Machine-learning estimates for possibly hypothetical materials (not simulated directly)

When Ga2GeTe (space group No. 115) is calculated with ML-r2SCAN+rVV10, the shear modulus is 34.7 GPa.